Estimates for ideal, clean interfaces

Within ML-estimated r2SCAN+rVV10, c-BN (110) on BaTiF$_{6}$ (10$\bar{1}$0) is found to have a work per unit area to separate the interface into two free surfaces of 0.41 J/m2.
Within ML-estimated r2SCAN+rVV10, ZrSi$_{2}$ (001) on Cs$_{2}$PbCl$_{6}$ (100) (remark: this method failed a lab check: work of separation) is found to have a work per unit area to separate the interface into two free surfaces of 0.46 J/m2.
Within ML-estimated r2SCAN+rVV10, La (001)/B-ended ZrB$_{2}$ (0001) (remark: this method has passed no lab check, and failed one on pairs that react) is found to have a reversible work per unit area to separate the interface into two free surfaces of 4.49 J/m2.
NaInS$_{2}$ (10$\bar{1}$4) on PrAlO$_{3}$ (01$\bar{1}$2) was studied in ML-estimated r2SCAN+rVV10, where its work per unit area to separate the interface into two free surfaces equals 0.93 J/m2.